Predictions of a model fitted to DFT for possibly hypothetical materials.

We ran ML-r2SCAN on a learned potential's paths on V_Zn migration in ZnSnN2 in Pmc2_1, no. 26 (ion charge: 2, path: the easiest) and found that its migration energy ΔEm is 1.93 eV.
When V_Cu migration in PbYCuTe2O in Cmcm, no. 63 (ion charge: 1, path: the easiest) is calculated with ML-HSE06 on a learned potential's paths, the migration energy ΔEm is 0.35 eV.
We ran ML-r2SCAN on a learned potential's paths on interstitial Al (Al_i) diffusion in Ag2Al3 in P-3m1, no. 164 (path: the easiest) and found that its migration energy ΔEm is 0.31 eV.
When V_Ir migration in TaMoIrPt in Pmmm, no. 47 (path: the easiest) is calculated with ML-r2SCAN on a learned potential's paths, the migration energy ΔEm is 2.60 eV.
When interstitial La (La_i) diffusion in Ca3La5 in P4/mmm, no. 123 (path: the easiest) is calculated with ML-r2SCAN on a learned potential's paths, the migration energy ΔEm is 0.24 eV.
When V_C migration in AlC2 in P6/mmm, no. 191 (path: the easiest) is calculated with ML-r2SCAN on a learned potential's paths, the migration energy ΔEm is 1.59 eV.
When V_O migration in C6H18Cl2N2O4 in P1, no. 1 (ion charge: -2, path: the easiest) is calculated with ML-r2SCAN on a learned potential's paths, the migration energy ΔEm is 0.85 eV.
We ran ML-HSE06 on a learned potential's paths on interstitial Lu (Lu_i) diffusion in Lu2Sc4Cu2O9 in Cmm2, no. 35 (ion charge: 1, path: the easiest) and found that its migration energy ΔEm is 2.08 eV.
We ran ML-HSE06 on a learned potential's paths on V_F migration in Cs4CaMg3F12 in R-3m, no. 166 (ion charge: 1, path: the easiest) and found that its migration energy ΔEm is 0.39 eV.
We ran ML-r2SCAN+rVV10 on a learned potential's paths on Te migration by the vacancy mechanism in La14Te5Rh2 in Pm (path: the easiest) and found that its migration energy ΔEm is 1.71 eV.
When Ca migration by the interstitial mechanism in Ca22Sc3As5S19 in Cmc21 (charge: 1, path: the easiest) is calculated with ML-HSE06 on a learned potential's paths, the migration energy ΔEm is 1.02 eV.
When O migration by the vacancy mechanism in CrNbVO6 in P-421m (charge: -2, path: the easiest) is calculated with ML-r2SCAN+U on a learned potential's paths, the migration energy ΔEm is 0.72 eV.
When interstitial Sn (Sn_i) diffusion in TiSn3 in I4/mmm, no. 139 (path: the easiest) is calculated with ML-r2SCAN on a learned potential's paths, the migration energy ΔEm is 0.18 eV.
When Tl migration by the interstitial mechanism in TlCa5Cl11 in C2/m (charge: 1, path: the easiest) is calculated with ML-HSE06 on a learned potential's paths, the migration energy ΔEm is 0.52 eV.
When V_Lu migration in Lu2Ti2O7 in P4_12_12, no. 92 (ion charge: 3, path: the easiest) is calculated with ML-HSE06 on a learned potential's paths, the migration energy ΔEm is 2.32 eV.
When As migration by the vacancy mechanism in Si2BAs in I-42d (path: the easiest) is calculated with ML-r2SCAN on a learned potential's paths, the migration energy ΔEm is 2.97 eV.